I4/mmm Bi2O2Se(112) on Pmc21 AlInN2(100) [wurtzite (11-20)] / ML-r2SCAN+rVV10 (remark: this method failed a lab check) / interfacial work of separation: 1.50 J m-2